These calculated values have been blurred a little, so none is exact.

Property: trap level Et − Ev (−1/+1); system: Be on Ga's site next to Mg on Ga's site in wurtzite GaN (P63mc) (remark: the host may rearrange around Be_Ga–Mg_Ga(+1)); approximate r2SCAN meta-GGA value: about -0.63 eV.
Approximate PBE0 puts the trap level Et − Ev (−2/0) for the aluminum-aluminum pair (AlSi–AlSi) in hafnon (hafnium silicate) at 1.1 eV.
Using approximate PBE0, we find that the trap level Et − Ev (−4/−3) for hafnium-site tungsten (WHf) in HfO2 (hafnium oxide) (Pca21) (remark: some electrons of W_Hf(-4) may be the host's own) is 5.63 eV.
The approximate HSE06 hybrid DFT data give the acceptor ionization energy (−1/0) for Si on Hf's site in HfZrO4 (Pc, an ordered alloy) as 5.12 eV.
Note on the hydrogen-sulfur pair (H_i–S_O) in β-gallium oxide (C2/m): trap level Et − Ev (+1/+3) with approximate HSE06 hybrid DFT is 1.54 eV.
The approximate r2SCAN meta-GGA functional places the trap level Et − Ev (0/+2) for the hydrogen-phosphorus pair (H_i–P_Si) in zinc-blende Si0.5Ge0.5 (ordered alloy phase) (remark: P_Si–H_i(+2) can rearrange into a lower defect) at 0.0 eV.
Based on approximate r2SCAN meta-GGA, the trap level Et − Ev (0/+2) for the hydrogen-silicon pair (H_i–Si_Al) in theta-alumina (C2/m) is estimated at 3.1 eV.
Next is the vacancy-aluminum pair (VO–AlHf) in ordered Hf0.5Zr0.5O2 (Pc, ordered alloy phase), where approximate PBE0 puts the trap level Et − Ev (0/+1) at 4.62 eV.
The entry for the vacancy-magnesium pair (VAl–MgAl) in rhombohedral lanthanum aluminate records the approximate PBE0 trap level Et − Ev (−4/−2) as 1.54 eV.
Here the trap level Et − Ev (0/+1) for the oxygen-carbon pair (ON–CN) in BN (boron nitride) (F-43m) is given by approximate r2SCAN meta-GGA as about -0.12 eV.
In the approximate HSE06 hybrid DFT description of Fe on Ga's site next to O on N's site in wurtzite GaN (P63mc), the trap level Et − Ev (0/+1) is 2.09 eV.
As for the titanium-silicon pair (TiHf–SiHf) in hafnon (hafnium silicate), the trap level Et − Ev (−3/−2) with approximate PBE0 comes out at about 6.35 eV.
In the case of Ca on Hf's site next to Ta on Hf's site in monoclinic HfO2 (P21/c) (remark: the host may rearrange around Ca_Hf–Ta_Hf(+1)), the trap level Et − Ev (−1/+1) from approximate PBE0 is about 1.1 eV.
The value we adopt for the approximate r2SCAN meta-GGA trap level Et − Ev (0/+1) of B on Mg's site next to a vacancy of Mg in MgO (Fm-3m) is 0.38 eV.
Within the approximate PBE0 approximation, the trap level Et − Ev (−4/−2) for the vacancy-germanium pair (VLa–GeLa) in A-lanthanum oxide (remark: the host may rearrange around Ge_La–v_La(-4); Ge_La–v_La(-4) may not be converged; Ge_La–v_La can rearrange into a lower defect) takes the value about 4.38 eV.
Based on approximate r2SCAN meta-GGA, the trap level Et − Ev (−1/+1) for the vacancy-fluorine pair (VO–FO) in zircon-type ZrSiO4 is estimated at 4.8 eV.
We consider the zinc-selenium pair (ZnSi–SeSi) in diamond cubic silicon (Fd-3m) (remark: at or just beyond a band edge in HSE06), for which the approximate HSE06 hybrid DFT acceptor ionization energy (−1/0) is 1.3 eV.
Approximate r2SCAN meta-GGA puts the trap level Et − Ev (+3/+4) for N on O's site next to Y on Al's site in alpha-Al2O3 (R-3c) (remark: N_O–Y_Al(+4) may not be converged; the host may rearrange around N_O–Y_Al(+3); the host may rearrange around N_O–Y_Al(+4)) at about -1.14 eV.
